# Output of a DFT surrogate for materials that may not exist

## 1T-PtTe2, (Pt_Te + Te_Pt) defect complex, charge: 0
ML-r2SCAN+rVV10 results
E_f (close antisite pair): 2.39 eV

## LiSr3OsO6 (space group R-3c), (Sr_Li + Li_Sr) defect complex, charge: 0
ML-r2SCAN results
E_f (close antisite pair): 1.80 eV

## filled skutterudite YFe4P12, (Fe_Y + Y_Fe) defect complex, charge: 0
ML-r2SCAN results
E_f (close antisite pair): 6.74 eV

## SrRh2Se4 (space group Fd-3m), (Sr_Rh + Rh_Sr) defect complex, charge: 0
ML-r2SCAN results
E_f (close antisite pair): 2.61 eV

## ordered Al0.25In0.75 (space group Pm-3m), (In_Al + Al_In) defect complex, charge: 0
ML-r2SCAN results
E_f (close antisite pair): 0.03 eV

## SrNi5As3 (space group Cmcm), (As_Ni + Ni_As) defect complex, charge: 0
ML-r2SCAN results
E_f (close antisite pair): 2.71 eV

## Sr4Ca2In9Ag6Ge3 (space group Cmm2), (Sr_In + In_Sr) defect complex, charge: 0
ML-r2SCAN results
E_f (close antisite pair): 1.29 eV

## AgCd2GaSe4 (space group Pmn2_1), (Ag_Cd + Cd_Ag) defect complex, charge: 0
ML-r2SCAN results
E_f (close antisite pair): 0.25 eV

## ordered Mg0.25Zn0.75O (space group P3m1), (Mg_Zn + Zn_Mg) defect complex, charge: 0
ML-r2SCAN results
E_f (close antisite pair): -0.14 eV

## KMo5Se2S8 (space group P-1), S and Se on each other's sites, charge: 0
ML-r2SCAN results
E_f (close antisite pair): 0.04 eV

## Bi2Te7Pt21C8 (space group P1), (Te_Pt + Pt_Te) defect complex, charge: 0
ML-r2SCAN results
E_f (close antisite pair): 2.39 eV

## CeCo2Sb2 (space group P4/nmm), (Co_Sb + Sb_Co) defect complex, charge: 0
ML-r2SCAN results
E_f (close antisite pair): 2.72 eV